These calculated values have been blurred a little, so none is exact

{"formula": "HfO2", "sg": "Pca21", "case": "substitutional Mg on the Hf site immediately neighbouring an interstitial H atom", "xc": "approximate HSE06", "energy gain upon Mg_Hf(-2) + H_i(-1) → Mg_Hf–H_i(-3) [eV]": -0.02}